Surrogate-model predictions for possibly hypothetical materials

Calculations on CaFeO₅Sb (space group #2) with ML-HSE06, on the structure from r2SCAN+U yield an electronic permittivity of 3.77. With ML-r²SCAN, we obtain for BBe₂LiO₄ (space group #82) an electronic permittivity by r2SCAN of 2.87. Calculations on NaNbSe2 (space group P63/mmc) with ML-r²SCAN yield an electronic permittivity of 11.9. Calculations on Si6H12CaS14P2 (space group P-1) with ML-r2SCAN and r2SCAN+rVV10 yield an electronic permittivity of 3.63. Calculations on Ag₃In₂LaSe₁₀Zn₄ (space group #2) with ML-HSE yield an electronic permittivity of 6.86. With ML-HSE, we obtain for MgTi₂O₅ (magnesium titanium oxide) (space group #2) an electronic permittivity of 4.38. Calculations on ZrV2O7 (space group R-3) with ML-r2SCAN+U and HSE06 yield an electronic permittivity of 3.61. With ML-r²SCAN, we obtain for Al₅BiP₄ (aluminum bismuth phosphide) (space group #4) an electronic permittivity by r2SCAN of 8.6. Calculations on CrGdO₆S (space group #163) with ML-HSE yield an electronic permittivity of 3.77. With ML-HSE06, on the structure from r2SCAN, we obtain for In₄O₁₂SW (space group #2) an electronic permittivity of 4.04. Calculations on TlBr₃ (thallium bromide) (space group #62) with ML-HSE yield an electronic permittivity of 5.06. With ML-r²SCAN, we obtain for Ba3Bi2O8 (space group R-3m) an electronic permittivity of 3.96.